Estimates for ideal, clean interfaces

* Fm-3m Ag(111) on Fm-3m LaN(100): ML-predicted r²SCAN+rVV10 (remark: this method failed a lab check: work of separation) interfacial work of separation 1.05 J m⁻²
* Pt (111) (Fm-3m)/TiSb2 (110) (I4/mcm) stack: ML-predicted r²SCAN+rVV10 interfacial work of separation 3.77 J m⁻²
* I4/mcm Hf2Ge(112) on I41/amd TiO2(101): ML-predicted r²SCAN+rVV10 (remark: this method failed a lab check: work of separation) interfacial work of separation 2.24 J m⁻²
* P213 PtAl(110) on P-3m1 La2O3(01-11): ML-predicted r²SCAN+rVV10 (remark: this method failed a lab check: work of separation) interfacial work of separation 1.62 J m⁻²
* Tl (0001)/MoN (0001) (δ-MoN structure): ML-predicted r²SCAN+rVV10 (remark: this method has passed no lab check, and failed one on pairs that react) interfacial work of separation 1.34 J m⁻²
* Au (111)/MoB2 (01−12) (rhombohedral MoB2 structure): ML-predicted r²SCAN+rVV10 (remark: this method has passed no lab check, and failed one on pairs that react) interfacial work of separation 2.83 J m⁻²
* FePt (101) (P4/mmm)/K2S (111) (Fm-3m) stack: ML-predicted r²SCAN+rVV10 (remark: this method failed a lab check: work of separation) interfacial work of separation 0.45 J m⁻²
* Ti (0001)/TiAl-terminated Ti3AlC (111) (antiperovskite structure): ML-predicted r²SCAN+rVV10 (remark: this method has passed no lab check, and failed one on pairs that react) interfacial work of separation 4.26 J m⁻²
* PrHg (110) (Pm-3m)/Y3Ge5 (011) (Fdd2) stack: ML-predicted r²SCAN+rVV10 interfacial work of separation 1.85 J m⁻²
* NbN (10-12) (P-6m2)/YZn (110) (Pm-3m) stack: ML-predicted r²SCAN+rVV10 interfacial work of separation 3.68 J m⁻²
* Sc3InN (111) (Pm-3m)/TaSi2 (0001) (P6422) stack: ML-predicted r²SCAN+rVV10 interfacial work of separation 3.36 J m⁻²
* FeSi (110) (P213)/GaP (110) (F-43m) stack: ML-predicted r²SCAN+rVV10 interfacial work of separation 1.92 J m⁻²
* Cs2TeCl6 (110) (Fm-3m)/CaF2 (110) (Fm-3m) stack: ML-predicted r²SCAN+rVV10 interfacial work of separation 0.2 J m⁻²
* I4/mmm CaO2(001) on P21/c ZrO2(11-1): ML-predicted r²SCAN+rVV10 interfacial work of separation 0.9 J m⁻²
* TiSe (10-10) (P63/mmc)/La (0001) (P63/mmc) stack: ML-predicted r²SCAN+rVV10 interfacial work of separation 1.8 J m⁻²
* R-3m NaInSe2(10-14) on Fd-3m MgAl2O4(110): ML-predicted r²SCAN+rVV10 interfacial work of separation 0.94 J m⁻²
* Cs (100) (Im-3m)/Cu3Au (111) (Pm-3m) stack: ML-predicted r²SCAN+rVV10 interfacial work of separation 1.19 J m⁻²
* PtIn2 (111) (Fm-3m)/Bi2GeTe4 (0001) (R-3m) stack: ML-predicted r²SCAN+rVV10 (remark: this method failed a lab check: work of separation) interfacial work of separation 0.59 J m⁻²
* MgF2 (110) (P42/mnm)/CuI (110) (F-43m) stack: ML-predicted r²SCAN+rVV10 interfacial work of separation 0.18 J m⁻²
* P4/mmm TaRu(110) on Pm-3m TmAu(110): ML-predicted r²SCAN+rVV10 interfacial work of separation 3.38 J m⁻²
* MoO2 (100) (P42/mnm)/Cu3Al (100) (Pmmn) stack: ML-predicted r²SCAN+rVV10 interfacial work of separation 1.4 J m⁻²
* V3Si (111) (Pm-3n)/BaSe (100) (Fm-3m) stack: ML-predicted r²SCAN+rVV10 (remark: this method failed a lab check: work of separation) interfacial work of separation 1.14 J m⁻²
* Pa-3 PdAs2(111) on P63/mmc Li3P(0001): ML-predicted r²SCAN+rVV10 (remark: this method failed a lab check: work of separation) interfacial work of separation 1.55 J m⁻²
* Pm-3m HoMg(110) on P6/mmm NdGa2(0001): ML-predicted r²SCAN+rVV10 interfacial work of separation 2.36 J m⁻²